Rough figures, taken from calculations and perturbed at random.

The approximate r2SCAN+rVV10 prediction for the ideal work of separation (W_sep) of Cmcm YGe3(001) on Fd-3m Ge(111) (remark: this method failed a lab check: work of separation) is 2.5 J m⁻².
Turning to the PdF4(100) (Fdd2)/SnWO4(010) (Pnna) interface, the approximate r2SCAN+rVV10 ideal work of separation (W_sep) amounts to 2.5 J m⁻².
Approximate r2SCAN+rVV10 separation work for Zr(0001) on Li2SiO3(100) (lithium metasilicate structure) (remark: this method failed its lab check): about 0.62 J m⁻².
Next is the Y2O3(110) (Ia-3)/ZrO2(110) (Fm-3m) interface, where approximate r2SCAN+rVV10 puts the ideal work of separation (W_sep) at about 3.02 J m⁻².
Within the approximate r2SCAN+rVV10 approximation, the ideal work of separation (W_sep) for the AlInP2(112) (P-4m2) [zincblende (110)]/CaNb2O6(100) (Pbcn) interface takes the value 0.2 J m⁻².
As for the MgTe(11-20) (P63mc)/K2S(110) (Fm-3m) interface, the ideal work of separation (W_sep) with approximate r2SCAN+rVV10 comes out at about 0.57 J m⁻².
Approximate r2SCAN+rVV10 puts the ideal work of separation (W_sep) for the GeTe(100) (Fm-3m)/LaP(100) (Fm-3m) interface at about 1.5 J m⁻².
The separation work for LiNbO3(11−20) with a Rh(111) overlayer (remark: this method failed a lab check: a work of adhesion's change between two substrates), according to approximate r2SCAN+rVV10, is about 0.96 J m⁻².
The entry for PtSi(111) with a Ni(001) overlayer (remark: this method failed its lab check) records the approximate r2SCAN+rVV10 separation work as about 3.39 J m⁻².
